Task: estimate the ML-DD-RSH-CAM result for Ce on Zn's site in Mg4ZnO5 (C2/m) (remark: further charges may be stable).
Answer: transition level above valence band (0/-1) 6.94 eV